the hafnium(0001)/nickel disilicide (110) interface was studied in ML-r²SCAN+rVV10 (remark: this method failed a lab check), where its W_sep equals 3.96 J m-2. Within ML-r²SCAN+rVV10, the copper(001)/zirconium monosilicide (210) interface (remark: this method failed a lab check) is found to have a W_sep of 2.99 J m-2.